Estimates only: a machine-learned model predicted what each named method would give, and no value below is a calculation or measurement. Some random noise has been added.

Our surrogate DFT-HSE06 estimate of the interstitial trapping energy (energy before capture minus energy after, neutral charge states throughout) for an interstitial chlorine atom trapped by the Mg4V cluster in Si is 5.4 eV.
Surrogate DFT-r2SCAN | a layer of Ta(110) on a substrate of Sr-terminated orthorhombic perovskite-structured SrHfO3(101) with 7.5 atoms of zirconium per square nanometre sandwiched between them (remark: not checked against measurements) | work of separation | 1.5 J/m2
Applied to a defect pair of interstitial copper and interstitial aluminum in CdTe (cadmium telluride), surrogate DFT-HSE06 gives the association energy for neutral pair from neutral constituents (positive = bound) as 0.5 eV.
The surrogate DFT-HSE06 data give the binding energy (positive if they attract) (between neutral defects) for a defect pair of iron at an interstitial site and titanium replacing silicon in beta-silicon nitride as about 0.68 eV.
Q: What is the surrogate DFT-HSE06 binding energy (positive if they attract) (between neutral defects) for C on Al's site next to interstitial Hf in theta-Al2O3 (C2/m)? A: 5.5 eV.
Density functional theory with surrogate DFT-HSE06 puts the sequential binding energy (energy with which the preformed neutral cluster holds one further neutral interstitial) for the Sn4V complex in diamond-cubic Ge (Fd-3m) after capturing an interstitial boron atom at about 4.37 eV.
Within the surrogate DFT-HSE06 approximation, the pair binding energy (neutral pair from neutral constituents, > 0 is attractive) for a defect pair of interstitial Ni and interstitial Hf in α-quartz GeO2 (P3_121) takes the value -0.1 eV.
